Predictions of a model fitted to DFT for known or invented materials (not calculations):

We ran ML-r2SCAN on LaCu₂Ge₂Pd in #123 and found that its unscreened plasma frequency is 5.01 eV.
When the (210) surface of HfWAs in Pnma is calculated with ML-r2SCAN, the workfunction is 4.12 eV.